Ge3 La2 Li2 O10 in I4/mmm | ML-r²SCAN | longitudinal elastic wave velocity (vl): 6.56 km s⁻¹
Br6 Mn2 Zr3 in C2/c | ML-r²SCAN | longitudinal elastic wave velocity (vl): 3.08 km s⁻¹
Be1 F4 Ra1 in Pnma | ML-r²SCAN | longitudinal elastic wave velocity (vl): 3.61 km s⁻¹
Ba1 La1 O6 V2 in R3m | ML-r2SCAN+U | longitudinal elastic wave velocity (vl): 6.65 km s⁻¹
Al4 Fe7 Ga4 in P-43m | ML-r²SCAN | longitudinal elastic wave velocity (vl): 5.65 km s⁻¹
Hf5 In3 Ru8 Ti6 in P-1 | ML-r²SCAN | longitudinal elastic wave velocity (vl): 5.13 km s⁻¹
Ag2InAlO4 in P-3m1 | ML-r²SCAN | longitudinal elastic wave velocity (vl): 5.39 km s⁻¹
RhInSi in Pnma | ML-r²SCAN | longitudinal elastic wave velocity (vl): 4.91 km s⁻¹